A fitted model's guesses for possibly hypothetical materials (not first-principles results).

Within ML-r²SCAN, Ra₁₈PdTi₆Ge₂O₃₆ [No. 69] (remark: without LO-TO splitting) is found to have a highest-frequency Γ mode without LO–TO splitting of 766 1/cm. Na₂As₂O₄(OLi)₄·6H₂O [No. 2] was studied in ML-r2SCAN+rVV10 (remark: without LO-TO splitting), where its highest-frequency Γ mode without LO–TO splitting equals 3560 1/cm. ordered Cd₀.₅Hg₀.₅S [No. 160] was studied in ML-r²SCAN (remark: without LO-TO splitting), where its highest-frequency Γ mode without LO–TO splitting equals 279 1/cm. NaMnF4·H2O [C2/c] was studied in ML-r2SCAN+U (remark: without LO-TO splitting), where its highest-frequency Γ mode without LO–TO splitting equals 3733 1/cm. CuIn₃P₂Te₂ [No. 1] was studied in ML-HSEsol (remark: without LO-TO splitting), where its highest-frequency Γ mode without LO–TO splitting equals 334 1/cm. Within ML-r2SCAN+rVV10, LaDySc₄O₁₂ [No. 13] (remark: without LO-TO splitting) is found to have a highest-frequency Γ mode without LO–TO splitting of 967 1/cm. Within ML-r²SCAN, ordered Ba₀.₅Ca₁.₅BiTaO₆ [No. 201] (remark: without LO-TO splitting) is found to have a highest-frequency Γ mode without LO–TO splitting of 800 1/cm. Gd₂CoO₄ [No. 138] was studied in ML-r2SCAN+U (remark: without LO-TO splitting), where its highest-frequency Γ mode without LO–TO splitting equals 677 1/cm. Within ML-r²SCAN, As₂Te₃ [No. 185] (remark: without LO-TO splitting) is found to have a highest-frequency Γ mode without LO–TO splitting of 217 1/cm. MgSiAsP [No. 4] was studied in ML-HSEsol (remark: without LO-TO splitting), where its highest-frequency Γ mode without LO–TO splitting equals 470 1/cm. Within ML-r2SCAN+rVV10, Fe₂HfSe₄ [No. 164] (remark: without LO-TO splitting) is found to have a highest-frequency Γ mode without LO–TO splitting of 250 1/cm. Within ML-r²SCAN, Y₂ScIn₂ [No. 127] (remark: without LO-TO splitting) is found to have a highest-frequency Γ mode without LO–TO splitting of 200 1/cm.